Crystal  Theory  Electron barrier height [eV]
TiAl (101) on a thortveitite-structured Y$_2$Si$_2$O$_7$ (110) substrate  ML-r2SCAN+rVV10 with HSE06 band edges  1.82
Sb(0001) on AlPO4(10−12) (berlinite structure)  ML-r2SCAN+rVV10 with HSE06 band edges  2.64
Ca (001) on an In$_2$O$_3$ (01$\bar{1}$2) (corundum type) substrate  ML-r2SCAN+rVV10 with HSE06 band edges  -0.74
Cu (111) on a scheelite-structured HfGeO$_4$ (112) substrate  ML-r2SCAN+rVV10 with HSE06 band edges  2.96
Tl (0001) on a zircon-structured YVO$_4$ (100) substrate  ML-r2SCAN+rVV10 with HSE06 band edges  0.23
V (110) on a thortveitite-structured Y$_2$Si$_2$O$_7$ (110) substrate  ML-r2SCAN+rVV10 with HSE06 band edges  1.69
Pd (001) on a wurtzite-structured GaN (10$\bar{1}$0) substrate  ML-r2SCAN+rVV10 with HSE06 band edges  1.79
Ag(001) on GeO2(0001) (quartz structure)  ML-r2SCAN+rVV10 with HSE06 band edges  0.22
Re (0001) on an A-type sesquioxide-structured La$_2$O$_3$ (0001) substrate  ML-r2SCAN+rVV10 with HSE06 band edges  1.87
NiAl (110) on an In$_2$O$_3$ (0001) (corundum type) substrate  ML-r2SCAN+rVV10 with HSE06 band edges  -0.61
Mo (110) on a scheelite-structured SrMoO$_4$ (001) substrate  ML-r2SCAN+rVV10 with HSE06 band edges  0.80
Mg (0001) on a B-type pentoxide-structured Nb$_2$O$_5$ (100) substrate  ML-r2SCAN+rVV10 with HSE06 band edges  0.29
Pb(111) on CaCO3(10−14) (calcite structure)  ML-r2SCAN+rVV10 with HSE06 band edges  3.46
Pd (111) on a X2 oxyorthosilicate-structured Y$_2$SiO$_5$ (001) substrate  ML-r2SCAN+rVV10 with HSE06 band edges  4.02
V (110) on a spinel-structured MgGa$_2$O$_4$ (001) substrate  ML-r2SCAN+rVV10 with HSE06 band edges  0.73
Fe (110) on a SiC (110) (zinc blende type) substrate  ML-r2SCAN+rVV10 with HSE06 band edges  0.49